Note: every value here is a machine-learned estimate of the named method's result; none was calculated or measured. Some random noise has been added.

Q: What is the ML-predicted HSE06 pair binding energy (> 0 is attractive) for neutral defects for a P–Pt defect pair (P$_{\mathrm{Ge}}$–Pt$_{\mathrm{i}}$) in zinc-blende SiGe (ordered alloy)? A: about 0.6 eV.
Result for the Ba–Cu complex (BaGe–CuSi) in zinc-blende SiGe (ordered alloy), ML-predicted HSE06 level, binding energy of the complex for neutral defects (positive if bound): 1.6 eV.
In the case of the Mn_i defect added to a dopant-vacancy complex of composition Mg4V in diamond cubic silicon (Fd-3m), the interstitial trapping energy (energy before capture minus energy after, neutral charge states throughout) from ML-predicted HSE06 is 2.8 eV.
The ML-predicted HSE06 data give the complex binding energy (neutral defects, positive if bound) for Ga on Si's site next to interstitial Na in zinc-blende SiGe (F-43m, an ordered alloy) as 1.7 eV.
ML-predicted HSE06 | the Fe(Ge)–Ga(Ge) center in zinc-blende Si₀.₅Ge₀.₅ (long-range-ordered alloy) | binding energy (positive if they attract) (between neutral defects) | about 0.2 eV
For diamond-cubic germanium containing a single vanadium interstitial attached to a vacant site bordered by three In in substitutional positions, the sequential binding energy (energy with which the preformed neutral cluster holds one further neutral interstitial) at the ML-predicted HSE06 level of theory is 2.6 eV.
The ML-predicted HSE06 result for the total binding energy (energy released on assembling the neutral cluster from isolated neutral defects) of the dopant-decorated vacancy S3BV in diamond cubic Si is 9.2 eV.
Evaluating the binding energy of the complex for neutral defects (positive = bound) for the Pt$_\text{i}$–Li$_\text{Ge}$ center in diamond-cubic germanium with ML-predicted HSE06 gives 3.68 eV.
The ML-predicted HSE06 data give the Eb (neutral pair from neutral constituents, energy cost of separating the pair) for Fe in an interstitial position next to Cu on the Ge site in zinc-blende SiGe (an ordered alloy) as 2.0 eV.
Estimated E_bind (neutral defects, positive = bound) for vanadium at an interstitial site complexed with F at a substitutional site in elemental silicon (ML-predicted HSE06): about 2.8 eV.
What does ML-predicted HSE06 give for the neutral-interstitial binding energy of the defect in diamond-cubic Ge made by adding interstitial Ta to a complex of one vacancy and two In on adjoining lattice sites? about 2.4 eV.
